TiCr2In3S6 [R3m]
functional: ML-r²SCAN
interband ε2 (1.25 eV): 12